Approximate values: calculated results with some random noise added.

In approximate r2SCAN+rVV10 with HSE06 band edges, the conduction band offset E_c(Mo0.75W0.25Se2) − E_c(HfSeS) associated with the 2D heterostructure W0.25Mo0.75Se2/HfSeS is about 1.26 eV.
Turning to the 2D heterostructure SnSb2Te4/Bi2Se3 (remark: unreliable, as it has next to no gap), the approximate r2SCAN+rVV10 with HSE06 band edges conduction band offset E_c(SnSb2Te4) − E_c(Bi2Se3) amounts to 0.3 eV.
When the 2D heterostructure W0.25Mo0.75Te2/ZrSeS (remark: unreliable, as it has next to no gap) is treated with approximate r2SCAN+rVV10 with HSE06 band edges, the conduction band offset E_c(Mo0.75W0.25Te2) − E_c(ZrSeS) is 1.24 eV.
With approximate r2SCAN+rVV10 with HSE06 band edges, the conduction band offset E_c(CH) − E_c(CaFI) for the 2D heterostructure CH/CaFI is about 1.12 eV.
Q: What is the approximate r2SCAN+rVV10 with HSE06 band edges conduction band offset E_c(HfS2) − E_c(WS2) for the 2D heterostructure HfS2/WS2? A: about -0.94 eV.
For the conduction band offset E_c(PtSeS) − E_c(PtTeSe) of PtSeS on PtTeSe, approximate r2SCAN+rVV10 with HSE06 band edges yields about -0.3 eV.
